ML-r2SCAN+rVV10 predicts that a (110)-oriented Be2TeSe surface (Pna21) has an ionization energy of 5.90 eV.

ML-DFT-r2SCAN predicts that the amorphous SiO2/HfO2 interface modified by an oxide layer of 75 at.% Rb and 25 at.% Dy on a cation basis (remark: a learned potential made the glass; this method failed a lab check; the HfO2 is largely crystalline) has a threshold shift of -1.717 V.

ML-DFT-HSE06 gives Ag3Bi9Sb4Se6O15 (P21/c) an energy of formation of -0.88 eV/atom.

ML-r2SCAN+rVV10 predicts that glassy Si35Nb2.6O33.7N28.7 (remark: a learned potential made the glass) has a Young's modulus of 148 GPa.

ML-r2SCAN+rVV10 gives amorphous Si87Al8B5 oxynitride with 42% N (remark: a learned potential made the glass) a density of 2.65 g/cm³.

ML-r2SCAN with HSE06 band edges predicts that Pu vacancy in LaPuS3 (Pnma) (in the growth that favours it most) (remark: further charges may be stable) has a formation energy with Fermi level in mid gap of 1.22 eV.

ML-r2SCAN with HSE06's shift predicts that glassy Ge26.6Ba4.6Ti2.8Bi1.1O65 (remark: a learned potential made the glass; this method failed a lab check) has an estimated Tauc gap of 4.58 eV.

ML-r2SCAN+rVV10 with HSE06 band edges predicts that monolayer GeS/Co(10-10) (remark: this method failed a lab check) has an electron barrier of 0.84 eV.